Properties predicted by machine learning for real and hypothetical materials

ML-r2SCAN with HSE06 band edges run on ZrIr3/ZnS(001) (remark: this method failed a lab check) finished: n-SBH = 1.01 eV
ML-DFT (r2SCAN) run on La3Sc2Al6Mo3Pd (P-62m) finished: G = 42.7 GPa
ML-DFT (r2SCAN) run on palladium tin oxide (PdSn11O24) (P2/c, no. 13) finished: bulk modulus = 205 GPa
ML-DFT (r2SCAN) run on melt-quenched amorphous Hf0.91Sr0.09O1.91 (remark: a learned potential made the glass) finished: static relative permittivity = 18.3
ML-r2SCAN+rVV10 run on WSSe monolayer (Se side down) supported on Td-WTe2 finished: work per unit area to rigidly separate the interface = 0.27 J/m²
ML-r2SCAN+rVV10 with HSE06 band edges run on cubic NbN(100) on a rhombohedral LaCuO2(01-12) substrate (remark: this method failed a lab check) finished: n-SBH = 0.93 eV
ML-r2SCAN+rVV10 run on B8H10MnN12 (P-1) finished: G = 17.4 GPa
ML-DFT (r2SCAN) run on Rb2Se2O8 (P-1, no. 2), (100)-oriented surface, from the bulk band edges finished: ionization potential (IP) = 7.17 eV